These calculated values have been blurred a little, so none is exact

Calculations on a Zr substitutional on Y neighboring an Al substitutional on Y in cubic yttria with approximate DFT-HSE06 yield a (2+/+) defect level below the bottom of the conduction band of 4.69 eV.
With approximate DFT-HSE06, we obtain for a Ti substitutional on Hf neighboring an Al substitutional on Zr in HZO (space group Pc) (chemically ordered alloy) (remark: the host may rearrange around Al_Zr–Ti_Hf(+1)) a (+/0) defect level below the bottom of the conduction band of 5.39 eV.
Calculations on an O vacancy neighboring a F substitutional on O in alpha-aluminum oxide (space group R3̄c) with approximate DFT-HSE06 (remark: F_O–v_O(-2) has rearranged away from the named sites; at or just beyond a band edge in HSE06) yield a (2-/3-) defect level below the bottom of the conduction band of -0.16 eV.
With approximate DFT-HSE06, we obtain for an In substitutional on Ga neighboring a Fe substitutional on Ga in β-gallium(III) oxide a (0/-) defect level below the bottom of the conduction band of 0.62 eV.
Calculations on Sn on Hf's site next to interstitial H in monoclinic HfO2 (space group P21/c) with approximate DFT-HSE06 yield a (+/-) defect level below the bottom of the conduction band of 1.78 eV.
With approximate DFT-HSE06, we obtain for a Ga vacancy neighboring a Ge substitutional on Ga in wurtzite gallium(III) nitride a (-/2-) defect level below the bottom of the conduction band of 1.39 eV.